Estimates for ideal, clean interfaces

When hexagonal CaP(10-10) with a monoclinic Ba2Bi2O5(10-1) overlayer is calculated with ML-r²SCAN+rVV10, the work of separation is 1.2 J/m².
When orthorhombic PtO2(100) with a tetragonal MgF2(110) overlayer is calculated with ML-r²SCAN+rVV10, the work of separation is 0.7 J/m².
We ran ML-r²SCAN+rVV10 on hcp Lu(10-10) with a fluorite-type NiSi2(110) overlayer and found that its work of separation is 3 J/m².
We ran ML-r²SCAN+rVV10 on hexagonal Pd2Si(11-21) with a cubic ScS(100) overlayer and found that its work of separation is 1.7 J/m².